Ag$_{2}$GaAlSe$_{4}$ (space group #121), temperature: 300 K by ML-r²SCAN → isotopically pure lattice thermal conductivity 0.95 W/(m K)
amorphous aluminum hafnium zirconium oxide (Al$_{0.54}$Hf$_{0.38}$Zr$_{0.08}$O$_{1.73}$) by ML-r²SCAN (remark: a learned potential made the glass) → static dielectric constant 13.9